Machine-learning estimates, not calculations

crystal	space group	system	theory	remark	result
3C-SiC	-	nearest-neighbour pair of the F_i defect and one La atom in place of a host Si atom	ML-HSE06	shallow levels aren't counted	transition level above valence band (+2/+1) 0.16 eV
polar orthorhombic HfO2	Pca21	C on the O sublattice adjacent to In substituting for Hf	surrogate HSE06	-	binding energy (positive if they attract) (C_O(+4) + In_Hf(-1) → C_O–In_Hf(+3)) 1.41 eV
rutile GeO2	-	Pt atom at an interstitial site in charge state 0	ML-estimated r2SCAN	-	activation energy for migration 0.81 eV
quartz (SiO2)	P3221	single Li interstitial and an extra Na atom between lattice sites side by side	surrogate HSE06	-	binding energy (positive if they attract) (Li_i(-1) + Na_i(+1) → Li_i–Na_i(0)) 2.18 eV
θ-Al2O3	-	Si at an O site beside La replacing an Al atom	surrogate HSE06	-	binding energy (Fermi level at the valence band's top) 1.04 eV
HfSiO4	I41/amd	Br on O's site next to N on O's site	ML-HSE06	shallow levels aren't counted	(+3/+2) level measured from the valence band maximum 0.68 eV
InGaZnO4	P2/m	Re on Ga's site next to Zn on Ga's site, an ordered alloy	ML-estimated HSE06	shallow levels aren't counted	+1/0 charge-state transition energy above the VBM 2.63 eV
β-Ga2O3	-	H_i interstitial beside Ta at a Ga site	estimated HSE06	-	binding energy associated with Ta_Ga(0) + H_i(+1) → Ta_Ga–H_i(+1) 0.14 eV